Estimates, from a fitted model

# ML-estimated bandgap [electronvolts]; ML-estimated thermal conductivity [W/m·K]
SrHg2As2 | 0.22 1.4
La0.05Y0.95Nb3S6 | 0.80 3.9
EuBP2 | 0.88 7.3
Tb3V0.05As2.95O | 0.61 1.4
Ga2Hg2S5 | 2.53 1.2
LiZnAlF6 | 9.63 4.1
Na3PbW2NO11 | 3.45 1.0
Na2Mn3H4C6N8 | 3.44 2.8
PrH8Sc6N2O9 | 4.18 2.3
TaI0.01O1.99 | 0.27 3.9
As1.5P0.5O3 | 4.46 2.3
Dy2Se3 (dysprosium(III) selenide) | 1.82 1.5
EuCsSiO4 | 3.45 3.0
Na2Mo2S2O11 | 3.47 2.1
Dy0.95Gd0.05ZnAsO | 1.81 2.6
Y2Na0.24Li0.06O2.92 | 6.10 3.5
LiCa7Si3O12F3 | 7.20 2.2
Cr2Mn2Se2O3 | 1.27 3.2
RbTb9(Cd2Te9)2 | 1.22 1.0
Ge0.345Sn0.593Mg0.062Te0.25S0.75 | 0.97 0.54
Hg0.1Zn1.9GeS2Se2 | 2.51 1.7
Cs3CO3F | 5.27 0.58
Cs2Ti0.78Sn0.22I6 | 0.90 0.34
RbAlTe2 | 2.61 1.1
Cu2Sr2Ti3O10 | 2.26 2.8
P21 TlSbAs2S6 | 1.92 0.74
Sr0.1RbCa0.9F3 | 10.71 2.4
P21/c AgLaO6Se2 | 3.97 1.1
AgSc(SeO3)2 | 4.13 1.3
Na5ClO2 | 3.44 3.7
Cs3HoSb2S6 | 2.25 0.56
TbHg4B3O10 | 3.01 1.5